Machine-learning estimates, not calculations

Calculations on LaPb3(100) deposited on Y2BiO2(001) with ML-estimated r²SCAN+rVV10 yield an ideal work of separation of 1.9 J/m^2.
With ML-estimated r²SCAN+rVV10, we obtain for ThCl4(101) deposited on Rb2O(110) an ideal work of separation of 0.5 J/m^2.
Calculations on PrMg2(111) deposited on LaPt2(111) with ML-estimated r²SCAN+rVV10 yield an ideal work of separation of 2.4 J/m^2.
With ML-estimated r²SCAN+rVV10, we obtain for In(101) on V2O5(001) (shcherbinaite structure) (remark: this method failed a lab check: a work of adhesion's change between two substrates) an ideal work of separation of 0.8 J/m^2.